Properties predicted by machine learning (not simulated directly)

We ran ML-r2SCAN+rVV10 with HSE06 band edges on Pnma Ni2Si(101) on I41/amd YPO4(110) (remark: this method failed a lab check) and found that its p-type SBH is 4.68 eV. When monoclinic Yb$_3$ZnCdNi$_{13}$B$_6$ (Pc) is calculated with ML-DFT-r2SCAN, the visible transmittance T$_{vis}$ at a film thickness of 10 nm is 26.2 %. We ran ML-DFT-r2SCAN on tetragonal La$_4$Au$_3$In intermetallic (P4/mmm) and found that its imaginary part of the interband dielectric function at 0.75 eV is 40.6. When triclinic WNiSe$_2$S$_2$ (P1) (evaluated at temperature T = 300 K) is calculated with ML-r2SCAN+rVV10, the anharmonic phonon line width in % of frequency (heat-capacity-weighted average) is 0.73. When trigonal As$_2$Ni$_2$S$_5$ (P$\bar{3}$) is calculated with ML-r2SCAN+rVV10, the highest magnetic moment on any atom is 1.33 μB. When Cr$_2$AlC(10$\bar{1}$0) [P6$_3$/mmc] on top of CdGeAs$_2$(110) [I$\bar{4}$2d] is calculated with ML-r2SCAN+rVV10, the d$_{min}$ (film–substrate) is 2.26 angstrom. When Sr on Ag's site in Ag3SbSe2S2 (C2) is calculated with ML-DFT-HSE06 (remark: further charges may be stable), the E$_c$ − ε(+/0) is 0.03 eV. When lithium substituting for beryllium (Li$_{Be}$) in orthorhombic mercury beryllium telluride (Hg$_2$BeTe$_3$) (Cmc2$_1$) is calculated with ML-DFT-HSE06 (remark: further charges may be stable), the E$_c$ − ε(0/-) is 1.20 eV. We ran ML-r2SCAN+U on triclinic zinc cobalt fluoride (ZnCo$_3$F$_8$) (P1) and found that its magnetic transition temperature (MFA) is 24.9 K. When monoclinic silver manganese selenide (Ag$_2$MnSe$_3$) (C2/c) is calculated with ML-DFT-r2SCAN, the lowest-energy plasmon is 16.6 eV. We ran ML-r2SCAN with HSE06 band edges on chlorine substituting for nitrogen (Cl$_{N}$) in hexagonal strontium gallium nitride (Sr$_6$GaN$_5$) (P6$_3$/mcm) (under the most favorable growth conditions for the defect) (remark: further charges may be stable) and found that its defect formation energy ΔH$_D$,q (q = 0, E$_F$ = E$_V$) is 0.94 eV. We ran ML-DFT-r2SCAN on a (110) slab of tetragonal KAl$_4$O$_2$N$_3$ (P$\bar{4}$m2) (from the bulk band edges) and found that its CBM depth below vacuum is 0.84 eV. When Tl3PbCl5 (R3) is calculated with ML-r2SCAN shifted to the HSE06 gap + SOC, the Δn(λ → ∞) is 0.034. We ran ML-r2SCAN+rVV10 on tetragonal La$_5$GeAs$_4$ (I4/m) and found that its C$_{66}$ is 33.5 GPa. When orthorhombic scandium fluoride (ScF$_3$) (Pnma) is calculated with ML-r2SCAN + SOC, the spin-splitting parameter α of the conduction band is 0.0000 eV Å. When monoclinic AuInGa$_4$ intermetallic (C2/m) is calculated with ML-DFT-r2SCAN, the reflectivity at 550 nm is 81.2 %.